Estimates for ideal, clean interfaces

crystal & method & remark & result \\
\hline
VTc (111) (Pm$\bar{3}$m) deposited on Bi$_2$Se$_3$ (0001) (R$\bar{3}$m) & surrogate r2SCAN+rVV10 & this method failed a lab check: work of separation & interface separation energy 2.2 J/m^2 \\
LuS (100) (Fm$\bar{3}$m) deposited on Ca$_3$SiO (100) (Pnma) & surrogate r2SCAN+rVV10 & this method failed a lab check: work of separation & interface separation energy 0.6 J/m^2 \\
Ca(001) on Sr-ended SrZrO3(010) (orthorhombic perovskite structure) & surrogate r2SCAN+rVV10 & this method failed a lab check: a work of adhesion's change between two substrates & work of interfacial separation per unit area 0.7 J/m^2 \\
AlTi$_4$N$_3$ (0001) (P6$_3$/mmc) deposited on GeTe (11$\bar{2}$0) (R3m) & surrogate r2SCAN+rVV10 & this method failed a lab check: work of separation & interface separation energy 2.9 J/m^2 \\
ZrSi$_2$ (010) (Cmcm) deposited on Sc$_3$InN (110) (Pm$\bar{3}$m) & surrogate r2SCAN+rVV10 & - & interface separation energy 2.7 J/m^2 \\
Sn (110) (I4$_1$/amd) deposited on La (0001) (P6$_3$/mmc) & surrogate r2SCAN+rVV10 & - & interface separation energy 2.4 J/m^2 \\
Imma NiFe2O4(100) [spinel (110)] on Immm RbO(001) & surrogate r2SCAN+rVV10 & - & interface separation energy 0.7 J/m^2 \\
ZrPtGe (001) (Pnma) deposited on MgGeO$_3$ (11$\bar{1}$) (C2/c) & surrogate r2SCAN+rVV10 & this method failed a lab check: work of separation & interface separation energy 1.9 J/m^2 \\
Pnma TiSi(110) on P-3m1 Ta2C(10-10) & surrogate r2SCAN+rVV10 & - & interface separation energy 4.6 J/m^2 \\
film of Y (0001) on KMgF$_3$ (110) (cubic perovskite structure) & surrogate r2SCAN+rVV10 & this method failed a lab check: a work of adhesion's change between two substrates & work of interfacial separation per unit area 0.9 J/m^2 \\
YNi$_2$ (111) (Fd$\bar{3}$m) deposited on Sb$_2$Te (0001) (P$\bar{3}$m1) & surrogate r2SCAN+rVV10 & - & interface separation energy 2 J/m^2 \\
Ir$_3$Si$_4$ (100) (Pnma) deposited on Sr (10$\bar{1}$0) (P6$_3$/mmc) & surrogate r2SCAN+rVV10 & - & interface separation energy 2.5 J/m^2 \\
Ag(111) on MgF2(110) (rutile structure) & surrogate r2SCAN+rVV10 & this method failed a lab check: a work of adhesion's change between two substrates & work of interfacial separation per unit area 0.5 J/m^2 \\
PtSn (10$\bar{1}$1) (P6$_3$/mmc) deposited on Ca (110) (Fm$\bar{3}$m) & surrogate r2SCAN+rVV10 & - & interface separation energy 3 J/m^2 \\
film of V (110) on Sc-terminated ScB$_2$ (11$\bar{2}$1) (aluminium diboride structure) & surrogate r2SCAN+rVV10 & this method has passed no lab check, and failed one on pairs that react & work of interfacial separation per unit area 3.1 J/m^2 \\
film of Rh (001) on Na$_2$O (111) (antifluorite structure) & surrogate r2SCAN+rVV10 & this method failed a lab check: a work of adhesion's change between two substrates & work of interfacial separation per unit area 0.8 J/m^2 \\
Sn (101) (I4$_1$/amd) deposited on ZrH$_2$ (101) (I4/mmm) & surrogate r2SCAN+rVV10 & - & interface separation energy 1.7 J/m^2 \\
FeSn (0001) (P6/mmm) deposited on TlInS$_2$ (0001) (P6$_3$/mmc) & surrogate r2SCAN+rVV10 & this method failed a lab check: work of separation & interface separation energy 0.4 J/m^2 \\
Fm-3m Co2MnSi(110) on C2/m NbAs2(001) & surrogate r2SCAN+rVV10 & - & interface separation energy 3.1 J/m^2 \\
film of Al (001) on NiGe (210) (MnP structure) & surrogate r2SCAN+rVV10 & this method has passed no lab check, and failed one on pairs that react & work of interfacial separation per unit area 2.3 J/m^2 \\
Mo$_2$N (001) (I4$_1$/amd) deposited on LuMg (100) (Pm$\bar{3}$m) & surrogate r2SCAN+rVV10 & - & interface separation energy 2.9 J/m^2 \\
MnPt (101) (P4/mmm) deposited on SrMg$_2$Bi$_2$ (0001) (P$\bar{3}$m1) & surrogate r2SCAN+rVV10 & this method failed a lab check: work of separation & interface separation energy 1.6 J/m^2 \\
Fm-3m HfO2(110) on Fm-3m MgS(100) & surrogate r2SCAN+rVV10 & - & interface separation energy 0.5 J/m^2 \\
ZnTe (110) (F$\bar{4}$3m) deposited on RuP$_2$ (101) (Pnnm) & surrogate r2SCAN+rVV10 & - & interface separation energy 0.9 J/m^2 \\
Ag$_3$Sn (001) (Pmmn) deposited on Ba$_3$V$_2$O$_8$ (0001) (R$\bar{3}$m) & surrogate r2SCAN+rVV10 & this method failed a lab check: work of separation & interface separation energy 0.6 J/m^2 \\
K$_3$P (10$\bar{1}$0) (P6$_3$/mmc) deposited on CuAlO$_2$ (11$\bar{2}$0) (P6$_3$/mmc) & surrogate r2SCAN+rVV10 & - & interface separation energy 0.8 J/m^2 \\
Os(0001) on TaN-ended TaN(11−21) (ε-TaN structure) & surrogate r2SCAN+rVV10 & this method has passed no lab check, and failed one on pairs that react & work of interfacial separation per unit area 3.7 J/m^2 \\
Cu$_2$SnTe$_3$ (121) (Imm2) deposited on MoP (0001) (P$\bar{6}$m2) & surrogate r2SCAN+rVV10 & - & interface separation energy 2.8 J/m^2 \\
RbCaF$_3$ (100) (Pm$\bar{3}$m) deposited on SiC (110) (F$\bar{4}$3m) & surrogate r2SCAN+rVV10 & - & interface separation energy 1.5 J/m^2 \\
Fm-3m Ir(110) on Pnma Bi2S3(100) & surrogate r2SCAN+rVV10 & this method failed a lab check: work of separation & interface separation energy 2.4 J/m^2 \\
YCuS$_2$ (100) (Pnma) deposited on CaHI (001) (P4/nmm) & surrogate r2SCAN+rVV10 & - & interface separation energy 0.3 J/m^2 \\
CaMg$_2$Sb$_2$ (10$\bar{1}$1) (P$\bar{3}$m1) deposited on SnO (001) (P4/nmm) & surrogate r2SCAN+rVV10 & - & interface separation energy 0.3 J/m^2 \\